Properties predicted by machine learning for materials that may not exist (not calculations)

compound, symmetry, method, result
orthorhombic CaMg₄Fe, Pmma, ML-r²SCAN, root-mean-square Fermi velocity 3.9 ×10⁵ m/s
monoclinic Rb₂ThO₃, C2/m, ML-r²SCAN, estimated band gap in the presence of spin-orbit coupling 3.9 eV
SrAc2ZnO5, I4/mcm, ML-r²SCAN, average energy of the polar longitudinal-optic modes 53 meV
tetragonal ordered Hf₀.₅Zr₀.₅NiPdMg, P-4m2, ML-r²SCAN, Debye temperature (ΘD) 306 K
tetragonal Ru₂TiSn, P4/mmm, ML-r2SCAN+rVV10, magnetic moment 0.00 μ_B/atom
monoclinic La₄HoIn₂₁Te₅Se, P2₁/c, ML-r2SCAN+rVV10, cohesive energy per atom with spin-orbit coupling (SOC) 3.3 eV atom⁻¹
KMn2H6N2Cl5, Pnma, ML-r2SCAN+U+rVV10 shifted to the HSE06 gap, refractive index at 589 nm for light polarized along c 1.7
rhombohedral Sc₂Au₄MgIn, R-3m, ML-r²SCAN, elastic stiffness C44 30 GPa